Surrogate-model predictions

Fe on Al's site next to Hf on Al's site in theta-Al2O3 (space group C2/m) was studied in ML-estimated HSE06 hybrid DFT (remark: shallow levels aren't counted), where its trap level Et − Ev (+2/+1) equals 0.29 eV.